Surrogate-model predictions

Cl(O)–Ta(Al) in corundum (Al2O3) was studied in ML-hybrid DFT (HSE06) (remark: shallow levels aren't counted), where its (+3/+2) level relative to the valence band maximum equals 4.16 eV.

C on O's site next to interstitial Ni in MgO (Fm-3m) was studied in ML-estimated hybrid DFT (HSE06) (remark: shallow levels aren't counted), where its (+1/0) level relative to the valence band maximum equals 3.05 eV.

La on Hf's site next to interstitial Co in monoclinic HfO2 (P21/c) was studied in ML-estimated hybrid DFT (HSE06) (remark: shallow levels aren't counted), where its (+1/0) level relative to the valence band maximum equals 3 eV.

Within surrogate hybrid DFT (HSE06), Zr on Si's site next to interstitial Ni in Si2N2O (Cmc21) (remark: shallow levels aren't counted) is found to have a (+1/0) level relative to the valence band maximum of 2.39 eV.

Al on W's site next to O on S's site in 2H-WS2 (P63/mmc) was studied in ML-predicted hybrid DFT (HSE06) (remark: shallow levels aren't counted), where its (−1/−2) level relative to the valence band maximum equals 0.62 eV.

Mg(Ge)–Si(Ge) in tetragonal GeO2 was studied in ML-estimated hybrid DFT (HSE06) (remark: shallow levels aren't counted), where its acceptor ionization energy (0/−1) equals 0.91 eV.

F(C)–Cl(i) in 4H-SiC was studied in surrogate hybrid DFT (HSE06) (remark: shallow levels aren't counted), where its acceptor ionization energy (0/−1) equals 2.97 eV.

Si on La's site next to interstitial Cr in hexagonal La2O3 (P-3m1) was studied in estimated hybrid DFT (HSE06) (remark: shallow levels aren't counted), where its (+2/+1) level relative to the valence band maximum equals 3.45 eV.

Within ML-hybrid DFT (HSE06), Zr(Sc)–C(i) in cubic Sc2O3 (Ia-3, No. 206) (remark: shallow levels aren't counted) is found to have a (+3/+2) level relative to the valence band maximum of 2.61 eV.

Within ML-hybrid DFT (HSE06), O on Ge's site next to Si on Ge's site in diamond-cubic Ge (Fd-3m) (remark: shallow levels aren't counted) is found to have an acceptor ionization energy (0/−1) of 0.65 eV.

Within ML-hybrid DFT (HSE06), N on O's site next to Zr on Ce's site in ceria (CeO2) (Fm-3m) (remark: shallow levels aren't counted) is found to have a (+5/+4) level relative to the valence band maximum of 1.23 eV.

Within ML-hybrid DFT (HSE06), Au(Si)–P(Ge) in zincblende SiGe (F-43m, No. 216) (an ordered alloy) (remark: shallow levels aren't counted) is found to have a (−1/−2) level relative to the valence band maximum of 1.06 eV.

Sr on B's site next to W on B's site in cubic BAs (F-43m) was studied in ML-estimated hybrid DFT (HSE06) (remark: shallow levels aren't counted), where its (+2/+1) level relative to the valence band maximum equals 0.71 eV.

As(O)–Be(In) in c-In2O3 was studied in ML-estimated hybrid DFT (HSE06) (remark: shallow levels aren't counted), where its (+2/0) level relative to the valence band maximum equals 2.24 eV.

Sb(Ga)–Na(i) in wurtzite GaN (P63mc, No. 186) was studied in ML-hybrid DFT (HSE06) (remark: shallow levels aren't counted), where its (+3/+1) level relative to the valence band maximum equals 2.81 eV.

Within ML-predicted hybrid DFT (HSE06), B on Mo's site next to O on S's site in 2H-MoS2 (P63/mmc) (remark: shallow levels aren't counted) is found to have an acceptor ionization energy (0/−1) of 0.25 eV.